Learned estimates of DFT results for known or invented materials (not first-principles results):

Formula, Space group, System, Method, Remark, Result
Cu2Ge3S3, #2, -, ML-DFT-r2SCAN, -, resistivity scaling figure of merit ρλ for the best axis 173 ×10⁻¹⁶ Ω m²
Ca4SiTe2, #62, "silicon self-interstitial, growth conditions giving the lowest defect formation energy", ML-r²SCAN with HSE06 band edges, further charges may be stable, formation energy in the 0 charge state with the Fermi level at the valence band maximum 1.91 eV
K2WOF6, #8, -, ML-r²SCAN+U, -, density 4.11 g/cm^3
Li5SbS4Br2, #38, -, ML-r²SCAN+rVV10 shifted to the HSE06 gap, -, direct absorption coefficient at 589 nm 0.0 per μm